Properties predicted by machine learning for possibly hypothetical materials (not first-principles results)

- Cu$_2$CoLa$_4$ (C2/m), (0 0 1) slab: ML-DFT-r2SCAN surface formation energy 0.65 J/m^2
- Sr$_5$Cd$_3$I$_{16}$ (C2), (0 1 1) slab: ML-r²SCAN+rVV10 surface formation energy 0.22 J/m^2
- Al$_4$ZnPd$_3$La$_2$ (P$\bar{4}$m2), (0 0 1) slab: ML-DFT-r2SCAN surface formation energy 1.34 J/m^2
- WCaO$_3$ (Pnma), (1 2 1) slab: ML-DFT-r2SCAN surface formation energy 1.39 J/m^2
- Ga$_4$Ag$_8$La (I4/mmm), (1 0 0) slab: ML-DFT-r2SCAN surface formation energy 0.93 J/m^2
- GdTaO$_4$ (P2$_1$/c), (1 1 $\bar{1}$) slab: ML-r²SCAN+U surface formation energy 1.06 J/m^2
- BeAs2 (P21/c), (010) surface: ML-r²SCAN+rVV10 surface formation energy 0.87 J/m^2
- Sn$_2$Co$_{18}$Ta$_3$Y$_3$Ba$_8$ (P$\bar{3}$1m), (0001) slab: ML-DFT-r2SCAN surface formation energy 0.25 J/m^2
- Pt$_3$Cu$_2$NbMn$_2$Sr (R$\bar{3}$), (10$\bar{1}$1) slab: ML-DFT-r2SCAN surface formation energy 1.33 J/m^2
- Mg6Ti3MnFe2O15 (Ima2), (110) surface: ML-r²SCAN+U surface formation energy 1.14 J/m^2
- HgCd4Te5 (P21), (101) surface: ML-r²SCAN+rVV10 surface formation energy 0.32 J/m^2
- V$_2$Cu$_{13}$ (P$\bar{1}$), (0 0 1) slab: ML-DFT-r2SCAN surface formation energy 1.57 J/m^2
- SnGe$_2$ (Fddd), (0 1 2) slab: ML-r²SCAN+rVV10 surface formation energy 0.89 J/m^2
- Am$_{12}$Ge$_5$Se$_{28}$ (P1), (0 1 1) slab: ML-r²SCAN+rVV10 surface formation energy 0.58 J/m^2
- Mg4CaO5 (C2/m), (101) surface: ML-DFT-r2SCAN surface formation energy 0.92 J/m^2
- FeLa$_2$Si$_4$ (Amm2), (1 0 0) slab: ML-DFT-r2SCAN surface formation energy 1.12 J/m^2
- Sn$_3$Pb$_3$Y$_{10}$ (P$\bar{6}$2m), (20$\bar{2}$1) slab: ML-DFT-r2SCAN surface formation energy 1.12 J/m^2
- BeMn$_6$Ti$_2$Hf$_2$Si (P$\bar{3}$m1), (10$\bar{1}$3) slab: ML-DFT-r2SCAN surface formation energy 2.18 J/m^2
- (20-1)-oriented Y8MnTa3O21 surface (C2, monoclinic): ML-DFT-r2SCAN surface formation energy 1.22 J/m^2
- CaSe (P63/mmc), (0001) surface: ML-DFT-r2SCAN surface formation energy 0.66 J/m^2
- W$_2$ThN$_4$ (Pbcn), (1 0 1) slab: ML-DFT-r2SCAN surface formation energy 2.11 J/m^2
- Au$_9$Ni$_8$Co$_3$Ti (Cmcm), (0 1 0) slab: ML-DFT-r2SCAN surface formation energy 0.89 J/m^2
- Co$_2$Ti$_8$ScGeC$_3$ (Cm), (1 0 1) slab: ML-r²SCAN+rVV10 surface formation energy 2.22 J/m^2
- Ga3Ru2In2 (R-3m), (21-31) surface: ML-DFT-r2SCAN surface formation energy 1.07 J/m^2